Machine-learning estimates, not calculations

| formula | functional | remark | work of separation [J/m²] |
|---|---|---|---|
| CoPt (001)/Ca (100) | ML-predicted r2SCAN+rVV10 | - | 3.2 |
| Pm-3n V3Sb(100) on P63/mmc NbSe2(0001) | ML-predicted r2SCAN+rVV10 | - | 2 |
| Al (100)/NdPt<sub>2</sub> (100) | ML-predicted r2SCAN+rVV10 | - | 3.6 |
| PdCoO<sub>2</sub> (01-15)/ErMg (110) | ML-predicted r2SCAN+rVV10 | - | 4.3 |
| LuRh<sub>2</sub> (110)/MgAu (110) | ML-predicted r2SCAN+rVV10 | - | 2.8 |
| InAs (110)/Ba<sub>3</sub>SiO<sub>5</sub> (112) | ML-predicted r2SCAN+rVV10 | - | 0.6 |
| R-3m Ba3Nb2O8(01-12) on Fm-3m LiBr(100) | ML-predicted r2SCAN+rVV10 | - | 0.6 |
| YSi (001)/Nb<sub>2</sub>GaC (0001) | ML-predicted r2SCAN+rVV10 | - | 3.2 |
| Pnma Cr3C2(100) on Fm-3m Rh(100) | ML-predicted r2SCAN+rVV10 | - | 5.1 |
| Sr<sub>3</sub>Ti<sub>2</sub>O<sub>7</sub> (001)/Cu<sub>3</sub>TaS<sub>4</sub> (100) | ML-predicted r2SCAN+rVV10 | - | 1 |
| Fddd SrN6(011) on Imma SiB3(010) | ML-predicted r2SCAN+rVV10 | - | 1.5 |
| CuPd (110)–ZrSi (111) interface | ML-predicted r2SCAN+rVV10 | this method has passed no lab check, and failed one on pairs that react | 3.4 |
| YIr<sub>2</sub> (111)/HfW<sub>2</sub> (111) | ML-predicted r2SCAN+rVV10 | - | 6.4 |
| Bi<sub>12</sub>SiO<sub>20</sub> (100)/LiH (100) | ML-predicted r2SCAN+rVV10 | - | 0.8 |
| SrMg (100)/PtAl (110) | ML-predicted r2SCAN+rVV10 | - | 3 |
| SrTl (110)/Nb<sub>5</sub>B<sub>6</sub> (010) | ML-predicted r2SCAN+rVV10 | - | 2.4 |
| ZnTe (110)/InP (100) | ML-predicted r2SCAN+rVV10 | - | 0.7 |
| P-3m1 PdTe2(0001) on Fm-3m VN(100) | ML-predicted r2SCAN+rVV10 | - | 1 |
| SrSn (001)/RbTbSe<sub>2</sub> (10-14) | ML-predicted r2SCAN+rVV10 | this method failed a lab check: work of separation | 0.5 |
| Fe (111)/CdCl<sub>2</sub> (0001) | ML-predicted r2SCAN+rVV10 | this method failed a lab check: work of separation | 0.6 |
| B<sub>6</sub>P (01-12)/CuSbS<sub>2</sub> (001) | ML-predicted r2SCAN+rVV10 | - | 1.9 |
| Pm-3m ScAl3(110) on Fm-3m Ba2MgWO6(111) | ML-predicted r2SCAN+rVV10 | this method failed a lab check: work of separation | 1.8 |
| Zr(0001) on Li2CO3(001) (zabuyelite structure) | ML-predicted r2SCAN+rVV10 | this method failed a lab check: a work of adhesion's change between two substrates | 0.6 |
| Ni<sub>3</sub>S<sub>2</sub> (10-11)/TaAs (001) | ML-predicted r2SCAN+rVV10 | - | 3.5 |